A machine-learned model estimated all of the following values to approximate the stated functional; they are not calculations or measurements. Some random noise has been added.

For a single W interstitial at the plane of contact between HfGa3 and Si(110) (remark: an idealized interface), the ML-predicted r2SCAN energy of segregation (dopant at the optimal interface site minus dopant in the semiconductor) is -2.2 eV.
In the case of the Mg-on-Si substitution located at the Si(111)/Pt boundary (remark: an idealized interface), the segregation energy (dopant energy at the best interface site minus that inside the semiconductor) from ML-predicted r2SCAN is -5.0 eV.
Turning to Ge substituting for Si placed at the MgIn-on-Si(001) interface (remark: an idealized interface), the ML-predicted r2SCAN solute segregation energy (energy with the dopant at its preferred interface site less that with it in the semiconductor) amounts to about -0.19 eV.
The segregation energy (final minus initial energy as the dopant leaves the semiconductor interior for the best interface site) for the Mo interstitial at an interface site in the amorphous Dy0.6Hf0.4O1.7/SiGe3(001) stack (remark: an idealized interface; a learned potential made the glass), according to ML-predicted r2SCAN, is -1.4 eV.
We consider interstitial Nb at the interface that SiGe(001) forms with AuCu3 (remark: an idealized interface), for which the ML-predicted r2SCAN segregation energy (best interface site versus semiconductor bulk, negative values favour pile-up) is about -1.1 eV.
Going by ML-predicted r2SCAN, the interfacial segregation energy for substitutional Al on the Si site at the SiGe(110) face beneath a layer of C49-TiSi2 (C49) (remark: an idealized interface) should be -0.5 eV.
For a single Na interstitial at the plane of contact between NbCo2Ga (relaxed from COD 1524143) and Si(001) (remark: an idealized interface), the ML-predicted r2SCAN dopant segregation energy (positive if the dopant prefers the semiconductor interior to every interface site) is -2.35 eV.
Note on interstitial Co placed at the ZrPt3-on-Si(111) interface (remark: an idealized interface): interfacial segregation energy with ML-predicted r2SCAN is about -2.47 eV.
